Estimated by a model fitted to DFT

Be(10-11) deposited on YPd3(110) / ML-predicted r2SCAN+rVV10 / interfacial work of separation 3.8 J/m2